ML estimates for real and hypothetical materials (not calculations)

crystal & theory & n-type SBH [eV] \\
\hline
bismuth(0001)/scheelite-type YLF(112) & ML-r²SCAN+rVV10 with HSE06 band edges & 4.1 \\